Surrogate-model predictions

According to surrogate HSE06, the (Ga(In) + Ni(i)) complex in c-In2O3 has a pairing energy (isolated defects minus complex) for Ga(In)⁰ + Ni(i)²⁺ -> (Ga(In)–Ni(i))²⁺ of 0.41 eV.
According to surrogate HSE06, the (In(Ga) + Cu(i)) complex in GaP has a pairing energy (isolated defects minus complex) for EF at the CBM of 0.13 eV.
According to ML-estimated HSE06, the (Hf(Ga) + Ni(i)) complex in GaN has a pairing energy (isolated defects minus complex) for Hf(Ga)⁺ + Ni(i)²⁺ -> (Hf(Ga)–Ni(i))³⁺ of -1.09 eV.
According to surrogate HSE06, the (Nb(Mo) + Re(Mo)) complex in molybdenite (MoS2) (P63/mmc) has a pairing energy (isolated defects minus complex) for neutral defects of 1.35 eV.